Machine-learning estimates, not calculations

* Cu2CdGeSe4(001) (I-42m) with a Ta2Ni(110) (I4/mcm) overlayer: ML-estimated r2SCAN+rVV10 (remark: this method failed a lab check: work of separation) work of separation 2.86 J/m^2
* MgTiO3(0001) (R-3) with a Ga4GeO8(20-1) (C2/m) overlayer: ML-estimated r2SCAN+rVV10 work of separation 0.7 J/m^2
* WB(112) (I41/amd) with a Co(100) (Fm-3m) overlayer: ML-estimated r2SCAN+rVV10 work of separation 4.82 J/m^2
* HoS(100) (Fm-3m) with a MoSi2(101) (I4/mmm) overlayer: ML-estimated r2SCAN+rVV10 work of separation 1.69 J/m^2
* Cu2SnS3(010) (Cc) with a TaB(010) (Cmcm) overlayer: ML-estimated r2SCAN+rVV10 (remark: this method failed a lab check: work of separation) work of separation 3.37 J/m^2
* interface between Rh(111) and TiSi(001): ML-estimated r2SCAN+rVV10 (remark: this method has passed no lab check, and failed one on pairs that react) work of separation 4.47 J/m^2
* InAs(110) (F-43m) with a LiZnN(110) (F-43m) overlayer: ML-estimated r2SCAN+rVV10 work of separation 0.86 J/m^2
* LiGa(100) (Fd-3m) with a DyH2(111) (Fm-3m) overlayer: ML-estimated r2SCAN+rVV10 work of separation 1.4 J/m^2
* Ti2AlN(10-10) (P63/mmc) with a TiAl(110) (P4/mmm) overlayer: ML-estimated r2SCAN+rVV10 work of separation 2.28 J/m^2
* SnSe(010) (Cmcm) with a CdSiAs2(110) (I-42d) overlayer: ML-estimated r2SCAN+rVV10 work of separation 0.34 J/m^2
* TaRu(110) (P4/mmm) with a Ru2B3(10-12) (P63/mmc) overlayer: ML-estimated r2SCAN+rVV10 work of separation 4.93 J/m^2
* SrMg2As2(10-11) (P-3m1) with a LaAlO3(0001) (R-3c) overlayer: ML-estimated r2SCAN+rVV10 work of separation 0.73 J/m^2